Surrogate-model predictions

According to estimated r²SCAN+rVV10, a tetragonal HfO2(001)/tetragonal ZnCN2(110) junction has an ideal work of separation of 0.7 J m⁻².

According to estimated r²SCAN+rVV10, Zr(0001)/Re-terminated ReB2(0001) (rhenium diboride structure) (remark: this method has passed no lab check, and failed one on pairs that react) has an ideal work of separation of 4.8 J m⁻².

At the estimated r²SCAN+rVV10 level, a tetragonal CrO2(110)/hexagonal VB2(10-12) junction shows an ideal work of separation of 3.9 J m⁻².

At the estimated r²SCAN+rVV10 level, a cubic LaH2(110)/hexagonal BaAg5(0001) junction shows an ideal work of separation of 1.2 J m⁻².

According to estimated r²SCAN+rVV10, Pm-3m Ti3AlN(100) on Fm-3m ScSb(100) has an ideal work of separation of 3 J m⁻².

At the estimated r²SCAN+rVV10 level, a cubic FeRh(110)/hexagonal WC(10-10) junction shows an ideal work of separation of 4.2 J m⁻².

According to estimated r²SCAN+rVV10, a cubic YPt3(100)/orthorhombic Ta3S2(010) junction has an ideal work of separation of 1.4 J m⁻².

According to estimated r²SCAN+rVV10, a tetragonal TiAl(001)/cubic Li3Sb(100) junction (remark: this method failed a lab check: work of separation) has an ideal work of separation of 1.9 J m⁻².

According to estimated r²SCAN+rVV10, Pm-3m TiRu(110) on P21/m ZrS3(001) (remark: this method failed a lab check: work of separation) has an ideal work of separation of 3 J m⁻².

According to estimated r²SCAN+rVV10, a monoclinic Al2O3(100)/tetragonal BaHfN2(001) junction has an ideal work of separation of 0.7 J m⁻².

At the estimated r²SCAN+rVV10 level, a tetragonal Ba2SnO4(001)/hexagonal CaAgAs(10-10) junction shows an ideal work of separation of 1 J m⁻².

According to estimated r²SCAN+rVV10, a monoclinic NiPS3(001)/trigonal HfS2(0001) junction has an ideal work of separation of 0.3 J m⁻².

According to estimated r²SCAN+rVV10, Pm-3m ScPt3(100) on P42/nmc ZrO2(001) (remark: this method failed a lab check: work of separation) has an ideal work of separation of 2 J m⁻².

According to estimated r²SCAN+rVV10, an orthorhombic AuSn4(001)/tetragonal Hf3Si2(100) junction has an ideal work of separation of 2.6 J m⁻².

At the estimated r²SCAN+rVV10 level, a tetragonal MnPt(110)/tetragonal Ti3Ge(110) junction shows an ideal work of separation of 3.5 J m⁻².

According to estimated r²SCAN+rVV10, a cubic Rh(100)/cubic Li3Sb(111) junction (remark: this method failed a lab check: work of separation) has an ideal work of separation of 2.3 J m⁻².

At the estimated r²SCAN+rVV10 level, P63/mmc Sr(10-11) on P-31m Li2ZrF6(20-21) (remark: this method failed a lab check: work of separation) shows an ideal work of separation of 0.4 J m⁻².

According to estimated r²SCAN+rVV10, a rhombohedral Fe2O3(01-12)/cubic C(110) junction has an ideal work of separation of 1.9 J m⁻².

According to estimated r²SCAN+rVV10, P42/nmc ZrO2(001) on P42/nmc HfO2(001) has an ideal work of separation of 2.6 J m⁻².

According to estimated r²SCAN+rVV10, a tetragonal Cr5B3(001)/tetragonal W2B(001) junction has an ideal work of separation of 7.7 J m⁻².

At the estimated r²SCAN+rVV10 level, I4/mmm La2BiO2(101) on P63mc ZnO(11-20) (remark: this method failed a lab check: work of separation) shows an ideal work of separation of 1.3 J m⁻².

At the estimated r²SCAN+rVV10 level, I4/mcm Hf2Ge(211) on P63/mmc Dy(10-11) shows an ideal work of separation of 2.6 J m⁻².

According to estimated r²SCAN+rVV10, R-3m YOF(0001) on C2221 Y3TaO7(110) has an ideal work of separation of 1.6 J m⁻².

According to estimated r²SCAN+rVV10, P63/mmc Mg(0001) on Pm-3m LaMg(110) has an ideal work of separation of 1.5 J m⁻².

At the estimated r²SCAN+rVV10 level, an orthorhombic BaAg2(011)/cubic Sc3InN(110) junction shows an ideal work of separation of 1.6 J m⁻².

According to estimated r²SCAN+rVV10, a cubic NiSi2(110)/cubic PbSe(110) junction (remark: this method failed a lab check: work of separation) has an ideal work of separation of 0.8 J m⁻².

At the estimated r²SCAN+rVV10 level, Im-3m Na(100) on P21/m HfSe3(001) (remark: this method failed a lab check: work of separation) shows an ideal work of separation of 1.1 J m⁻².

At the estimated r²SCAN+rVV10 level, a tetragonal RuO2(100)/monoclinic Te2O5(100) junction (remark: this method failed a lab check: work of separation) shows an ideal work of separation of 1.8 J m⁻².

At the estimated r²SCAN+rVV10 level, Pm-3m SrMg(100) on P4/mmm Sr2Nb5O9(001) shows an ideal work of separation of 2.4 J m⁻².

At the estimated r²SCAN+rVV10 level, a cubic Ir(110)/tetragonal AlInAs2(112) [zincblende (110)] junction (remark: this method failed a lab check: work of separation) shows an ideal work of separation of 3.2 J m⁻².

According to estimated r²SCAN+rVV10, an orthorhombic Nb2B3(111)/cubic Au(111) junction has an ideal work of separation of 2.7 J m⁻².

According to estimated r²SCAN+rVV10, a hexagonal Ru2B3(10-12)/hexagonal Sr(10-10) junction has an ideal work of separation of 2.7 J m⁻².